Estimates, from a fitted model

# ML-estimated melting point T_m [K]; ML-estimated thermal conductivity [W/(m K)]; ML-estimated coefficient of linear thermal expansion [ppm/°C]; ML-estimated bulk modulus B [gigapascals]; ML-estimated Debye temperature [K]
rubidium samarium fluoride Rb3SmF6 = 1265 1.26 25 30.6 220
strontium lanthanum beryllium oxide SrLa2BeO5 = 2060 2.06 13 126 430
OBrF3 = 238 1.08 42 10.7 180
Si2Pb = 841 10.5 4.5 65 260
Gd2Pd intermetallic = 1249 7.8 14 60 180
chalcopyrite BeGeP2 = 1633 53 5.1 93 550
iron selenide Fe2Se3 = 1050 3.04 23 34.4 210
HfTi2 intermetallic = 1864 17.8 7.3 103 290